Surrogate-model predictions

C15 HfMo2 (100) deposited on orthorhombic Ni2Ge (100)
functional: surrogate r2SCAN+rVV10
separation work: 4.37 J/m^2

cubic Si (110) deposited on orthorhombic SiS2 (100)
functional: surrogate r2SCAN+rVV10
separation work: 0.24 J/m^2

rock-salt NdTe (100) deposited on rock-salt ErAs (100)
functional: surrogate r2SCAN+rVV10
separation work: 1.03 J/m^2

wurtz-stannite Cu2HgSiS4 (110) deposited on tetragonal BaAu2O4 (100)
functional: surrogate r2SCAN+rVV10
separation work: 1.37 J/m^2

P6/mmm ThNi2(0001) on P6/mmm YSi2(10-11)
functional: surrogate r2SCAN+rVV10
separation work: 3.65 J/m^2

P63/mcm Nb5N6(10-10) on I4/mmm TiGa3(001)
functional: surrogate r2SCAN+rVV10
separation work: 3.39 J/m^2

Pm-3m HoTl(111) on Pm-3m YZn(110)
functional: surrogate r2SCAN+rVV10
separation work: 2.04 J/m^2

Fm-3m Rh(111) on Fm-3m SrCl2(111)
functional: surrogate r2SCAN+rVV10
remark: this method failed a lab check: work of separation
separation work: 0.71 J/m^2

C15 HfMo2 (100) deposited on cubic ZnS (110)
functional: surrogate r2SCAN+rVV10
remark: this method failed a lab check: work of separation
separation work: 2.38 J/m^2

orthorhombic K2Se3 (110) deposited on tetragonal Bi2O2Se (101)
functional: surrogate r2SCAN+rVV10
separation work: 0.43 J/m^2

hexagonal Ti (10-10) deposited on orthorhombic Co2Si (001)
functional: surrogate r2SCAN+rVV10
separation work: 4.96 J/m^2

cubic CdF2 (110) deposited on orthorhombic Ge2ON2 (110)
functional: surrogate r2SCAN+rVV10
separation work: 1.43 J/m^2